# Neural-network predictions for possibly hypothetical materials (not simulated directly)

At the ML-r2SCAN+rVV10 level, amorphous Sb37Pb29Ba34 (remark: a learned potential made the glass) shows a Young's modulus of 29 GPa.